A fitted model's guesses (not first-principles results)

CaN7Si4Y in No. 186 by ML-DFT (r2SCAN) -> high-frequency relative permittivity 4.7
H2O6Sc2SeTm2 in No. 166 by ML-DFT (r2SCAN) -> high-frequency dielectric constant ε_∞ (r2SCAN) 4.8
Al6CdHfO18Sr6 in No. 148 by ML-HSE06, on the structure from r²SCANh -> high-frequency dielectric constant (HSE06) 3.0
B2CaO4 in No. 14 by ML-DFT (r2SCAN) -> high-frequency dielectric constant ε_∞ (r2SCAN) 3.0